KRb2Te15Tl3 (Cm, monoclinic) by ML-r2SCAN and r2SCAN+rVV10 -> ε∞ 15.3
Br2ClF3Gd3H3 (R-3m, rhombohedral) by ML-r2SCAN and r2SCAN+rVV10 -> ε∞ 3.70